{"formula": "monoclinic Cu2CdSnSe3S", "sg": "Cm, #8", "case": "sulfur-site fluorine (FS)", "xc": "ML-r2SCAN with HSE06 band edges", "remark": "further charges may be stable", "(+/0) CTL above the VBM [eV]": 0.71}
{"formula": "cubic ZnSc2Se4", "sg": "Fd-3m, #227", "case": "missing selenium atom (VSe)", "xc": "ML-HSE06 hybrid DFT", "remark": "further charges may be stable", "(+/0) CTL above the VBM [eV]": 1.12}
{"formula": "trigonal HfS2", "sg": "P-3m1, #164", "case": "missing sulfur atom (VS)", "xc": "ML-r2SCAN+rVV10 with HSE06 band edges", "remark": "further charges may be stable", "(+/0) CTL above the VBM [eV]": 1.75}
{"formula": "tetragonal Sc2Hf2O5S2", "sg": "I4/mmm, #139", "case": "oxygen antisite on the sulfur site (OS)", "xc": "ML-DD-RSH-CAM", "remark": "further charges may be stable", "(+/0) CTL above the VBM [eV]": 0.46}
{"formula": "cubic MgSc2Se4", "sg": "Fd-3m, #227", "case": "selenium-site phosphorus (PSe)", "xc": "ML-HSE06 hybrid DFT", "remark": "further charges may be stable", "(+/0) CTL above the VBM [eV]": 0.46}
{"formula": "Cu2AlBSe4", "sg": "I-4", "case": "Cr on Cu's site", "xc": "ML-r2SCAN with HSE06 band edges", "remark": "further charges may be stable", "(+/0) CTL above the VBM [eV]": 0.78}
{"formula": "trigonal BaPdTeO6", "sg": "P312, #149", "case": "palladium antisite on the tellurium site (PdTe)", "xc": "ML-HSE06 hybrid DFT", "remark": "further charges may be stable", "(+/0) CTL above the VBM [eV]": 0.54}
{"formula": "SrAu2O4", "sg": "I41/a", "case": "Pr on Sr's site", "xc": "ML-HSE06 hybrid DFT", "remark": "further charges may be stable; 4f levels left out", "(+/0) CTL above the VBM [eV]": 2.72}
{"formula": "Bi3InSe6", "sg": "Pm", "case": "In vacancy", "xc": "ML-HSE06 hybrid DFT", "remark": "further charges may be stable", "(+/0) CTL above the VBM [eV]": 0.45}
{"formula": "rhombohedral LaAlO3", "sg": "R-3c, #167", "case": "lanthanum-site calcium (CaLa)", "xc": "ML-PBE0", "remark": "further charges may be stable", "(+/0) CTL above the VBM [eV]": 0.33}
{"formula": "monoclinic CaAgBiS3", "sg": "P2_1/m, #11", "case": "bismuth-site silicon (SiBi)", "xc": "ML-HSE06 hybrid DFT", "remark": "further charges may be stable", "(+/0) CTL above the VBM [eV]": 1.16}
{"formula": "Sr3B2S6", "sg": "C2/c", "case": "Dy on Sr's site", "xc": "ML-r2SCAN with HSE06 band edges", "remark": "further charges may be stable; 4f levels left out", "(+/0) CTL above the VBM [eV]": 2.62}